Estimated by a model fitted to DFT

Pm-3m NiAl(110) on P63/mmc MgMoN2(10-10) by ML-estimated r2SCAN+rVV10 (remark: this method failed a lab check: work of separation) → ideal work of separation (W_sep) 1.8 J m-2
γ′-Cu₃Al(100) on top of B2 TiTc(100) by ML-estimated r2SCAN+rVV10 → ideal work of separation (W_sep) 3.6 J m-2
Pm-3n Mo3Ga(100) on Fd-3m Bi2Ru2O7(110) by ML-estimated r2SCAN+rVV10 → ideal work of separation (W_sep) 3.9 J m-2
cubic ZrN(100) on top of CaFe2O4-type SrIn₂O₄(001) by ML-estimated r2SCAN+rVV10 (remark: this method failed a lab check: work of separation) → ideal work of separation (W_sep) 2 J m-2
R-3 Mo3Te4(10-11) on Fm-3m HfN(100) by ML-estimated r2SCAN+rVV10 → ideal work of separation (W_sep) 1.6 J m-2
trigonal HfTe₂(0001) on top of α-Ga(100) by ML-estimated r2SCAN+rVV10 → ideal work of separation (W_sep) 0.5 J m-2
hexagonal Ru₇B₃(112̄0) on top of rhombohedral RbIO₃(112̄0) by ML-estimated r2SCAN+rVV10 (remark: this method failed a lab check: work of separation) → ideal work of separation (W_sep) 1.8 J m-2
P63/mmc Tl(0001) on R-3m Ca2Pt3O8(0001) by ML-estimated r2SCAN+rVV10 (remark: this method failed a lab check: work of separation) → ideal work of separation (W_sep) 1.1 J m-2
cuprite Cu₂O(110) on top of half-Heusler TaRuSb(110) by ML-estimated r2SCAN+rVV10 → ideal work of separation (W_sep) 2.5 J m-2
B2 TiTc(110) on top of orthorhombic Nb₂B₃(010) by ML-estimated r2SCAN+rVV10 → ideal work of separation (W_sep) 4.4 J m-2
hexagonal PtSb(101̄1) on top of cubic Mo₃Si(110) by ML-estimated r2SCAN+rVV10 → ideal work of separation (W_sep) 3.9 J m-2
D0a TaNi₃(001) on top of cubic YPd₃(111) by ML-estimated r2SCAN+rVV10 → ideal work of separation (W_sep) 3.7 J m-2
rhombohedral Ti₈C₅(011̄2) on top of hexagonal Sm(0001) by ML-estimated r2SCAN+rVV10 → ideal work of separation (W_sep) 2.6 J m-2
cubic YSe(100) on top of tetragonal LuPO₄(110) by ML-estimated r2SCAN+rVV10 (remark: this method failed a lab check: work of separation) → ideal work of separation (W_sep) 0.8 J m-2
Fm-3m ScSe(100) on Fdd2 Y3Ge5(001) by ML-estimated r2SCAN+rVV10 → ideal work of separation (W_sep) 1.1 J m-2
Pmc21 AlGaN2(100) [wurtzite (11-20)] on Fd-3m MgSc2S4(100) by ML-estimated r2SCAN+rVV10 → ideal work of separation (W_sep) 1.4 J m-2
P21/m TaSe3(10-1) on P-3m1 CaMg2N2(0001) by ML-estimated r2SCAN+rVV10 (remark: this method failed a lab check: work of separation) → ideal work of separation (W_sep) 0.5 J m-2
cubic Ni₃Ge(111) on top of trigonal Mg₄Ta₂O₉(0001) by ML-estimated r2SCAN+rVV10 (remark: this method failed a lab check: work of separation) → ideal work of separation (W_sep) 0.9 J m-2
P63/mcm Hf5Ge3(10-10) on I4/mmm Pa(101) by ML-estimated r2SCAN+rVV10 → ideal work of separation (W_sep) 3.7 J m-2
tetragonal ZnCN₂(110) on top of rhombohedral CsICl₂(112̄0) by ML-estimated r2SCAN+rVV10 → ideal work of separation (W_sep) 0.2 J m-2
trigonal HfTe₂(0001) on top of orthorhombic PtGe₂(110) by ML-estimated r2SCAN+rVV10 → ideal work of separation (W_sep) 0.4 J m-2
fcc Au(100) on top of tetragonal InGaSb₂(100) [zincblende (110)] by ML-estimated r2SCAN+rVV10 (remark: this method failed a lab check: work of separation) → ideal work of separation (W_sep) 1.5 J m-2
TaN-terminated Ta₂N(112̄1) with an Al(111) overlayer by ML-estimated r2SCAN+rVV10 (remark: this method has passed no lab check, and failed one on pairs that react) → separation work 3.1 J m-2
orthorhombic Nb₂B₃(010) on top of tetragonal SnF₄(001) by ML-estimated r2SCAN+rVV10 (remark: this method failed a lab check: work of separation) → ideal work of separation (W_sep) 2.7 J m-2
I4/mmm TiGa3(001) on F-43m InAs(100) by ML-estimated r2SCAN+rVV10 (remark: this method failed a lab check: work of separation) → ideal work of separation (W_sep) 2.1 J m-2
P63/mmc Be(0001) on Fd-3m Ge(100) by ML-estimated r2SCAN+rVV10 (remark: this method failed a lab check: work of separation) → ideal work of separation (W_sep) 2 J m-2
rhombohedral Ga₂O₃(011̄2) on top of orthorhombic FeSe₂(010) by ML-estimated r2SCAN+rVV10 → ideal work of separation (W_sep) 1 J m-2
hexagonal SrIn₂P₂(0001) on top of orthorhombic Cs₂P₃(111) by ML-estimated r2SCAN+rVV10 → ideal work of separation (W_sep) 0.6 J m-2
Ca(111) on MoO2(100) (tugarinovite structure) by ML-estimated r2SCAN+rVV10 (remark: this method has passed no lab check, and failed one on pairs that react) → separation work 2.6 J m-2
P63/mmc Ru(0001) on P-62m Pd2Si(11-21) by ML-estimated r2SCAN+rVV10 → ideal work of separation (W_sep) 4.3 J m-2
Cmcm ZrSi(010) on F-43m GaP(100) by ML-estimated r2SCAN+rVV10 (remark: this method failed a lab check: work of separation) → ideal work of separation (W_sep) 1.9 J m-2
tetragonal Sn(100) on top of orthorhombic Cu₂SnTe₃(010) by ML-estimated r2SCAN+rVV10 → ideal work of separation (W_sep) 0.5 J m-2